{"compound": "(001)-oriented Hf2NbSi2Ni surface", "space_group": "I4/mcm", "method": "ML-DFT (r2SCAN)", "specific surface energy [J m-2]": 2.34}
{"compound": "I-42d ZnGeAs2(110) on Pm-3m BaSnO3(100), fit 2", "method": "ML-r²SCAN+rVV10 with HSE06 band edges", "valence-band offset (film minus the substrate) [eV]": 2.42}
{"compound": "NaTmS2(10-14)/Rb2SnCl6(110)", "method": "ML-r²SCAN+rVV10", "remark": "this method failed a lab check", "ideal work of separation (W_sep) [J m-2]": 0.29}
{"compound": "Pnma LaInO3(110) on P63/mmc LiO(10-10)", "method": "ML-r²SCAN+rVV10 with HSE06 band edges", "valence-band offset (film minus the substrate) [eV]": -0.59}
{"compound": "(130)-oriented CaSc2O4 surface", "space_group": "Cmcm", "method": "ML-DFT (r2SCAN)", "Ead of H using r²SCAN [eV]": 0.95}
{"compound": "BiOCl(001)/CdP2(100), lattice match 2", "method": "ML-r²SCAN+rVV10", "remark": "this method failed a lab check", "ideal work of separation (W_sep) [J m-2]": 0.30}
{"compound": "Sc2ZrSnO6", "space_group": "R3", "system": "Sc-on-Zr antisite defect", "method": "ML-hybrid DFT (HSE06)", "remark": "further charges may be stable", "ε(+1/0) − Ev [eV]": 0.45}
{"compound": "Ti3C2Cl2/ML MoS2 junction", "method": "ML-r²SCAN+rVV10", "work of adhesion W_adh for rigid separation [J m-2]": 0.29}
{"compound": "GaScGeO5", "space_group": "Pnnm", "method": "ML-DFT (r2SCAN)", "enthalpy of formation [eV per atom]": -2.52}
{"compound": "Fm-3m NaCl(100) on I-42m Cu2ZnGeSe4(101)", "method": "ML-r²SCAN+rVV10 with HSE06 band edges", "valence-band offset (film minus the substrate) [eV]": -2.88}
{"compound": "Ga2AsSb(001) contacted by Cu2Sb", "method": "ML-DFT (r2SCAN)", "interfacial energy [J m-2]": 0.52}
{"compound": "I4/mmm VNi3(001) on Fd-3m C(111)", "method": "ML-r²SCAN+rVV10", "remark": "this method failed a lab check", "ideal work of separation (W_sep) [J m-2]": 6.58}
{"compound": "a-SiO2/a-HfO2 interface with ScO_x interlayer (Sc dose 10.9×10¹⁴ cm⁻²)", "method": "ML-DFT (r2SCAN)", "remark": "a learned potential made the glass; this method failed a lab check; the HfO2 is largely crystalline", "ΔVt [V]": -0.118}
{"compound": "ordered In0.875Ga0.125As", "space_group": "F-43m", "system": "vacant Ga site, under the most favorable growth conditions for the defect", "method": "ML-r²SCAN+rVV10 with HSE06 band edges", "remark": "further charges may be stable", "ΔHf (EF = E_VBM + Eg/2) [eV]": 2.19}
{"compound": "ZrGaRu2Si2", "space_group": "Pm", "method": "ML-DFT (r2SCAN)", "enthalpy of formation [eV per atom]": -0.69}
{"compound": "K2ThTeO6", "space_group": "Fm-3m", "system": "Y on Th's site, in the growth that favours it most", "method": "ML-r²SCAN with HSE06 band edges", "remark": "further charges may be stable", "ΔHf (EF = E_VBM + Eg/2) [eV]": -0.40}
{"compound": "AlPdF7", "space_group": "Imma", "method": "ML-hybrid DFT (HSE06)", "predicted Eg [eV]": 3.06}
{"compound": "Cs3Ba2US6", "space_group": "C2/m", "system": "temperature: 300", "method": "ML-DFT (r2SCAN)", "mean κ_lat at 300 K with no phonon–isotope scattering (r2SCAN phonon BTE) [W/m-K]": 1.49}
{"compound": "Hf3Pb2C2", "space_group": "R-3m", "method": "ML-DFT (r2SCAN)", "enthalpy of formation [eV per atom]": -0.66}
{"compound": "amorphous Ta–Si–Y–O–N (16 at.% Ta, 15.3 at.% Si, 4.3 at.% Y, 38.6 at.% O and 25.7 at.% N)", "method": "ML-DFT (r2SCAN)", "remark": "a learned potential made the glass", "predicted band gap including tail states [eV]": 2.54}
{"compound": "BaScSrBi2", "space_group": "I-4m2", "method": "ML-r²SCAN+rVV10", "shear modulus [GPa]": 14.7}
{"compound": "Pnma SnSe(100) on Cc Cu2SiS3(010)", "method": "ML-r²SCAN+rVV10 with HSE06 band edges", "valence-band offset (film minus the substrate) [eV]": 0.36}
{"compound": "GaSb(110) contacted by NbRh3", "method": "ML-DFT (r2SCAN)", "interfacial energy [J m-2]": 0.51}
{"compound": "AcZnSnH", "space_group": "P3m1", "method": "ML-DFT (r2SCAN)", "bulk modulus [GPa]": 62}